Crystal; Space group; Functional; Conduction-band effective mass [m₀]
As3 Cs2 Si3; Pnnm; ML-r2SCAN+rVV10; 0.84
Bi8 Cs4 K7 Rb1 Sn6; P3m1; ML-r2SCAN+rVV10; 0.39
Li2Ni2(SO4)3; C2/c; ML-r2SCAN+U; 27.1
Mg5 Se2 Te3; I-4m2; ML-r2SCAN meta-GGA; 0.235